The ML-estimated band gap energy of Cu₂GeS₂.₁₆Se₀.₈₄ (room temperature) is 1.7 electron volts.